Machine-learning estimates, not calculations

B1 KF(100) grown on chalcopyrite MgGeAs2(001) by estimated r2SCAN+rVV10 => separation work 0.2 J/m2
R-3m CdCN2(11-20) on Pnma BaCO3(101) by estimated r2SCAN+rVV10 => separation work 0.9 J/m2